Surrogate-model predictions

rutile SnO2, O on Sn's site next to S on O's site by ML-predicted HSE06 -> binding energy (Fermi level at mid-gap) 3.57 eV
4H-SiC, one Mg atom in place of a host Si atom next to substitutional As on the Si site by ML-HSE06 -> pair binding energy for a Fermi level at the valence band's top -0.15 eV